Estimated by a model fitted to DFT

P4/mbm Mo3B2(201)/P6_3/mmc Hf2S(0001) by estimated r2SCAN+rVV10 -> work of separation 4.52 J/m²
Im-3m Li(110) on Pnnm CrB4(100) by estimated r2SCAN+rVV10 -> work of separation 3.62 J/m²
P4/mmm TiAl(101)/I4/mcm Ta2Si(101) by estimated r2SCAN+rVV10 -> work of separation 3.86 J/m²
Re(0001) coating on ZrSi2(001) by estimated r2SCAN+rVV10 (remark: this method has passed no lab check, and failed one on pairs that react) -> work of separation 4.11 J/m²
Fm-3m Cu(110) on P21/c La2Si2O7(001) by estimated r2SCAN+rVV10 (remark: this method failed a lab check: work of separation) -> work of separation 0.89 J/m²
TiAl(101) coating on Nb2C(01−12) by estimated r2SCAN+rVV10 (remark: this method has passed no lab check, and failed one on pairs that react) -> work of separation 3.31 J/m²
P6_3mc AlN(10-10)/Pna2_1 ZnGeN2(100) by estimated r2SCAN+rVV10 -> work of separation 4.18 J/m²
Pm-3m TiRe(110)/I4/mmm Ba2ZrO4(001) by estimated r2SCAN+rVV10 (remark: this method failed a lab check: work of separation) -> work of separation 1.13 J/m²
Pm-3m Ti3AlC(100) on R-3m CuRhO2(01-12) by estimated r2SCAN+rVV10 (remark: this method failed a lab check: work of separation) -> work of separation 4.05 J/m²
Fm-3m CdF2(111)/P4_2/mnm MgTa2O6(100) by estimated r2SCAN+rVV10 -> work of separation 1.26 J/m²
Pm-3m PrB6(111)/Pnma LaInO3(110) by estimated r2SCAN+rVV10 (remark: this method failed a lab check: work of separation) -> work of separation 1.66 J/m²
Pm-3m YPd3(111) on P3121 GeO2(10-10) by estimated r2SCAN+rVV10 (remark: this method failed a lab check: work of separation) -> work of separation 3.09 J/m²
P6_3/mmc Co(0001)/Pnnm CuSe2(010) by estimated r2SCAN+rVV10 -> work of separation 2.16 J/m²
Cmcm TaB(010)/F-43m CdTe(100) by estimated r2SCAN+rVV10 (remark: this method failed a lab check: work of separation) -> work of separation 2.45 J/m²
Fd-3m Si(100)/Pbcn Rh2S3(100) by estimated r2SCAN+rVV10 -> work of separation 2.07 J/m²
Cmcm TiSi2(010) on Fm-3m Pt(110) by estimated r2SCAN+rVV10 -> work of separation 4.87 J/m²
I4/mcm Hf2Si(101)/I4/mcm Zr2Ni(101) by estimated r2SCAN+rVV10 -> work of separation 4.12 J/m²
C2/m NbSb2(10-1) on Pm-3n W(111) by estimated r2SCAN+rVV10 -> work of separation 3.12 J/m²
Fm-3m Al(110)/I-42d ZnSiAs2(110) by estimated r2SCAN+rVV10 (remark: this method failed a lab check: work of separation) -> work of separation 1.19 J/m²
P4/mmm NbIr(110)/Pm-3m ZrIr3(100) by estimated r2SCAN+rVV10 -> work of separation 7.69 J/m²
F-43m InP(111)B on R-3m KLaTe2(0001) by estimated r2SCAN+rVV10 -> work of separation 0.45 J/m²
Fm-3m Fe3Al(100)/P6_3/mmc Ho(10-10) by estimated r2SCAN+rVV10 -> work of separation 3.36 J/m²
F-43m YNiSb(110)/Pa-3 MgSe2(100) by estimated r2SCAN+rVV10 -> work of separation 1.56 J/m²
Fm-3m NbN(100) on Im-3m Nb(111) by estimated r2SCAN+rVV10 -> work of separation 2.95 J/m²